## ZnCdIn4Te8 in F-43m
ML-r2SCAN+rVV10 results
predicted band-gap energy: 0.22 eV

## Nd2NiMnO6 in R-3, (10-11) facet, from the bulk band edges
ML-HSE06 results
remark: 4f levels left out
ionization potential: 5.08 eV

## amorphous Ge32Si7Ga61
ML-HSE06 results
remark: a learned potential made the glass
predicted gap without tail states: 1.81 eV

## amorphous Si57Sc38Y5 oxide
an ML model of a learned potential results
volumetric mass density: 2.90 g/cc